Approximate values from a learned model for materials that may not exist (not simulated directly)

According to ML-r2SCAN+rVV10, a rocksaline MgMoN2(10-10)/trigonal MgAl2C2(0001) stack (remark: this method failed a lab check) has an ideal work of separation of 1.48 J/m2.
According to ML-r2SCAN+rVV10, P-6m2 MoP(0001) on Fm-3m CaF2(110) (remark: this method failed a lab check) has an ideal work of separation of 0.83 J/m2.
According to ML-r2SCAN+rVV10, a hexagonal WS2(0001)/cubic Si(111) stack (remark: this method failed a lab check) has an ideal work of separation of 0.59 J/m2.
At the ML-r2SCAN+rVV10 level, P6/mmm YSi2(11-20) on P21/c BaO2H2(10-1), fit 2 (remark: this method failed a lab check) shows an ideal work of separation of 0.81 J/m2.
According to ML-r2SCAN+rVV10, a trigonal CaO2H2(0001)/fcc Cu(111) stack, fit 3 (remark: this method failed a lab check) has an ideal work of separation of 0.49 J/m2.
According to ML-r2SCAN+rVV10, P63/mmc Ti2GaN(0001) on P63mc CdSe(11-20) (remark: this method failed a lab check) has an ideal work of separation of 2.57 J/m2.
At the ML-r2SCAN+rVV10 level, Pm-3m KZnF3(110) on R3m BaTiO3(11-20), fit 2 (remark: this method failed a lab check) shows an ideal work of separation of 2.18 J/m2.
At the ML-r2SCAN+rVV10 level, a cubic LaSn3(110)/cubic GaAs(110) stack (remark: this method failed a lab check) shows an ideal work of separation of 1.02 J/m2.
At the ML-r2SCAN+rVV10 level, P42/nmc Nb4O5(101) on Pm-3m FeCo(110) (remark: this method failed a lab check) shows an ideal work of separation of 2.90 J/m2.
According to ML-r2SCAN+rVV10, Fd-3m Bi2Ir2O7(111) on P63/mmc YSF(0001) (remark: this method failed a lab check) has an ideal work of separation of 1.29 J/m2.
At the ML-r2SCAN+rVV10 level, a trigonal MgBr2(0001)/tetragonal LiOH(001) stack (remark: this method failed a lab check) shows an ideal work of separation of 0.16 J/m2.
According to ML-r2SCAN+rVV10, a hexagonal TaB2(10-11)/orthorhombic CoB(210) stack, fit 2 (remark: this method failed a lab check) has an ideal work of separation of 3.76 J/m2.
At the ML-r2SCAN+rVV10 level, a cubic CdSe(110)/tetragonal MoSi2(110) stack, fit 2 (remark: this method failed a lab check) shows an ideal work of separation of 1.16 J/m2.
According to ML-r2SCAN+rVV10, P6/mmm BaAg5(10-10) on F-43m CdTe(110) (remark: this method failed a lab check) has an ideal work of separation of 0.99 J/m2.
According to ML-r2SCAN+rVV10, a TiO2(112) [I4_1/amd]/cubic CeO2(111) stack (remark: this method failed a lab check) has an ideal work of separation of 1.65 J/m2.
According to ML-r2SCAN+rVV10, an orthorhombic PdS2(001)/cubic Si(100) stack, fit 2 (remark: this method failed a lab check) has an ideal work of separation of 1.15 J/m2.